Machine-learning estimates, not calculations

HfO2 [Pca21], As_Hf-In_Hf complex; estimated HSE06 (remark: shallow levels aren't counted); -2/-4 charge-state transition energy above the VBM 4.98 eV